Surrogate-model predictions

{"compound": "hexagonal lanthanum sesquioxide", "space_group": "P-3m1", "system": "F–Nb complex (F_i–Nb_La)", "method": "estimated HSE06 hybrid DFT", "Eb ((Nb_La–F_i)^- formed from Nb_La^0 + F_i^-, isolated defects minus complex) [eV]": 0.35}
{"compound": "molybdenite (moly disulfide)", "space_group": "P63/mmc", "system": "Na–vacancy complex (Na_i–Va_Mo)", "method": "ML-predicted HSE06 hybrid DFT", "Eb (n-type limit, EF = Ec, isolated defects minus complex) [eV]": 1.85}
{"compound": "rutile germanium(IV) oxide", "space_group": "P42/mnm", "system": "F–N complex (F_i–N_O)", "method": "ML-predicted HSE06 hybrid DFT", "Eb ((N_O–F_i)^2+ formed from N_O^2+ + F_i^0, isolated defects minus complex) [eV]": 2.16}
{"compound": "CuAu-type GaInAs2", "system": "H–Ge complex (H_i–Ge_In), modeled as an ordered alloy", "method": "ML-predicted HSE06 hybrid DFT", "remark": "shallow levels aren't counted", "(0/2+) CTL above the VBM [eV]": 0.43}
{"compound": "carbon", "space_group": "Fd-3m", "system": "vacancy–Sb complex (Va_C–Sb_C)", "method": "surrogate HSE06 hybrid DFT", "Eb ((Sb_C–Va_C)^- formed from Sb_C^+ + Va_C^2-, isolated defects minus complex) [eV]": 11.6}
{"compound": "4H-SiC", "space_group": "P63mc", "system": "Sc on Si's site next to interstitial N", "method": "surrogate HSE06 hybrid DFT", "Eb ((Sc_Si–N_i)^2- formed from Sc_Si^- + N_i^-, isolated defects minus complex) [eV]": 0.16}
{"compound": "alpha-quartz SiO2", "space_group": "P3221", "system": "Cd on Si's site next to Fe on Si's site", "method": "ML-HSE06 hybrid DFT", "Eb ((Cd_Si–Fe_Si)^0 formed from Cd_Si^0 + Fe_Si^0, isolated defects minus complex) [eV]": 1.33}
{"compound": "titanium(III) nitride", "system": "Va_N-mediated Se_N diffusion", "method": "estimated r2SCAN meta-GGA", "migration barrier [eV]": 3.68}
{"compound": "m-zirconium(IV) oxide", "system": "P–N complex (P_Zr–N_O)", "method": "estimated HSE06 hybrid DFT", "remark": "shallow levels aren't counted", "(3+/4+) CTL below the CBM [eV]": 3.35}
{"compound": "wurtzite ZnO", "system": "K on Zn's site next to Sc on Zn's site", "method": "estimated HSE06 hybrid DFT", "Eb (neutral pair from neutral constituents, isolated defects minus complex) [eV]": 3.06}
{"compound": "zircon-type hafnium(IV) silicate", "system": "Ta–Sb complex (Ta_Hf–Sb_Si)", "method": "surrogate HSE06 hybrid DFT", "Eb ((Sb_Si–Ta_Hf)^2+ formed from Sb_Si^+ + Ta_Hf^+, isolated defects minus complex) [eV]": -0.21}
{"compound": "elemental silicon", "system": "N–Ag complex (N_i–Ag_Si)", "method": "estimated HSE06 hybrid DFT", "Eb ((Ag_Si–N_i)^- formed from Ag_Si^- + N_i^0, isolated defects minus complex) [eV]": 1.47}
{"compound": "magnesium monoxide", "system": "Zn–La complex (Zn_Mg–La_Mg)", "method": "surrogate HSE06 hybrid DFT", "Eb ((La_Mg–Zn_Mg)^- formed from La_Mg^+ + Zn_Mg^- + e⁻, isolated defects minus complex) [eV]": 0.73}
{"compound": "bixbyite In2O3", "space_group": "Ia-3", "system": "Cu on In's site next to interstitial C", "method": "ML-estimated HSE06 hybrid DFT", "Eb (neutral pair from neutral constituents, isolated defects minus complex) [eV]": 5.01}
{"compound": "beta-gallium sesquioxide", "space_group": "C2/m", "system": "Ni–Sn complex (Ni_i–Sn_Ga)", "method": "ML-estimated HSE06 hybrid DFT", "Eb ((Sn_Ga–Ni_i)^3+ formed from Sn_Ga^+ + Ni_i^2+, isolated defects minus complex) [eV]": -0.97}
{"compound": "zinc-blende SiGe", "space_group": "F-43m", "system": "Ga on Si's site next to Pd on Si's site, an ordered alloy", "method": "ML-estimated HSE06 hybrid DFT", "Eb (neutral pair from neutral constituents, isolated defects minus complex) [eV]": 0.42}
{"compound": "gallium monoarsenide", "system": "Va_Ga-mediated W_Ga diffusion, doubly negative", "method": "estimated HSE06 hybrid DFT", "migration barrier [eV]": 2.39}
{"compound": "θ-aluminum(III) oxide", "system": "Va_Al-mediated Ta_Al diffusion, singly negative", "method": "ML-estimated r2SCAN meta-GGA", "migration barrier [eV]": 3.06}
{"compound": "h-boron nitride", "space_group": "P63/mmc", "system": "Cr–Hf complex (Cr_i–Hf_B)", "method": "surrogate HSE06 hybrid DFT", "remark": "shallow levels aren't counted", "(+/2+) CTL above the VBM [eV]": 2.09}
{"compound": "aluminium nitride", "system": "Y–Fe complex (Y_Al–Fe_Al)", "method": "ML-HSE06 hybrid DFT", "remark": "shallow levels aren't counted", "(-/0) CTL above the VBM [eV]": 3.32}
{"compound": "monoclinic hafnium(IV) oxide", "system": "N–Li complex (N_i–Li_i)", "method": "surrogate HSE06 hybrid DFT", "Eb ((Li_i–N_i)^0 formed from Li_i^+ + N_i^-, isolated defects minus complex) [eV]": 0.64}
{"compound": "hafnium zirconate", "space_group": "Pc", "system": "Ta–Fe complex (Ta_Hf–Fe_Hf), modeled as an ordered alloy", "method": "estimated HSE06 hybrid DFT", "Eb ((Fe_Hf–Ta_Hf)^2- formed from Fe_Hf^2- + Ta_Hf^0, isolated defects minus complex) [eV]": 0.16}
{"compound": "gallium mononitride", "system": "Cu–As complex (Cu_i–As_Ga)", "method": "ML-predicted HSE06 hybrid DFT", "Eb (n-type limit, EF = Ec, isolated defects minus complex) [eV]": 1.02}
{"compound": "bixbyite yttrium sesquioxide", "system": "Va_O-mediated S_O diffusion, doubly negative", "method": "estimated r2SCAN meta-GGA", "migration barrier [eV]": 2.76}
{"compound": "germanium", "system": "interstitial Ta (Ta_i) diffusion, doubly positive", "method": "ML-predicted HSE06 hybrid DFT", "migration barrier [eV]": 1.62}
{"compound": "beta-trisilicon tetranitride", "system": "C–Ag complex (C_Si–Ag_Si)", "method": "ML-HSE06 hybrid DFT", "remark": "shallow levels aren't counted", "(2-/-) CTL above the VBM [eV]": 2.26}
{"compound": "rhombohedral yttrium oxide fluoride", "system": "Va_Y-mediated Cd_Y diffusion, net charge -4", "method": "estimated r2SCAN meta-GGA", "migration barrier [eV]": 2.76}
{"compound": "zinc-blende InP", "space_group": "F-43m", "system": "As on In's site next to interstitial C", "method": "ML-estimated HSE06 hybrid DFT", "Eb ((As_In–C_i)^2+ formed from As_In^+ + C_i^+, isolated defects minus complex) [eV]": 1.17}
{"compound": "TiO2", "space_group": "P42/mnm", "system": "Re migration by the vacancy mechanism, rutile, on Ti's site, paired with a vacancy of Ti, charge -1", "method": "surrogate r2SCAN meta-GGA", "migration barrier [eV]": 2.43}
{"compound": "rutile tin(IV) oxide", "system": "Zn–Hf complex (Zn_Sn–Hf_Sn)", "method": "ML-estimated HSE06 hybrid DFT", "Eb ((Hf_Sn–Zn_Sn)^2+ formed from Hf_Sn^+ + Zn_Sn^+, isolated defects minus complex) [eV]": 0.33}
{"compound": "gallium monophosphide", "system": "N–Li complex (N_i–Li_i)", "method": "ML-predicted HSE06 hybrid DFT", "Eb (EF = Ev + Eg/2, isolated defects minus complex) [eV]": 1.01}
{"compound": "sinoite (disilicon dinitride oxide)", "system": "P–Mg complex (P_O–Mg_Si)", "method": "ML-HSE06 hybrid DFT", "Eb ((Mg_Si–P_O)^3- formed from Mg_Si^2- + P_O^-, isolated defects minus complex) [eV]": -1.57}